# Surrogate-model predictions for real and hypothetical materials

Within ML-r2SCAN+rVV10 with HSE06 band edges, Ti5Si4(001)/cubic CdSe(110) (remark: this method failed a lab check) is found to have an electron Schottky barrier of -0.18 eV.
orthorhombic GaP3N6 [P212121, orthorhombic] was studied in ML-r2SCAN+rVV10, where its elastic shear modulus equals 105 GPa.
Within ML-r2SCAN+rVV10 with HSE06 band edges, a film of Ca2GeO4(010) on Mg3Nb6O11(11-20) is found to have a valence band offset Ev(Ca2GeO4) − Ev(Mg3Nb6O11) of -3.88 eV.
Fm-3m NaCl(100) on Cmce Bi2TeO6(110) was studied in ML-r2SCAN+rVV10 with HSE06 band edges, where its valence band offset Ev(NaCl) − Ev(Bi2TeO6) equals -0.48 eV.
monoclinic MoO2(10-1)/TlInS2(10-10), coincidence cell 2 was studied in ML-r2SCAN+rVV10 (remark: this method failed a lab check), where its work of interfacial separation equals 0.47 J/m².
Within ML-r2SCAN+rVV10, tetragonal K5Sn2As [P4/mmm, tetragonal] is found to have a predicted E_gap of 0.36 eV.
NbIr(101)/InP(110) was studied in ML-r2SCAN+rVV10 (remark: this method failed a lab check), where its work of interfacial separation equals 2.47 J/m².
Within ML-r2SCAN+rVV10, amorphous ZrAlYOxNy (Zr:Al:Y = 52:34:14, O:N = 83:17) (remark: a learned potential made the glass) is found to have a density (d) of 4.80 g/cm3.
monoclinic KTl3Te3 [P21/m, monoclinic] was studied in ML-DFT-HSE06, where its predicted E_gap equals 0.47 eV.
The (110) surface of CrMnFeAl [F-43m] was studied in ML-DFT-r2SCAN, where its γ_surf equals 2.08 J/m².
monoclinic FeRh6Al(11-3) [C2/m, monoclinic] was studied in ML-DFT-r2SCAN, where its γ_surf equals 2.20 J/m².
Within ML-r2SCAN+rVV10 with HSE06 band edges, I on Se's site in GaSe [P63/mmc] (in the growth that favours it most) (remark: further charges may be stable) is found to have a defect formation energy at mid-gap of 1.35 eV.